Estimated by a model fitted to DFT

1. 4H-silicon carbide, P_Si-Li_i associate: surrogate HSE06 (remark: shallow levels aren't counted) transition level (2+/0) above Ev 2.4 eV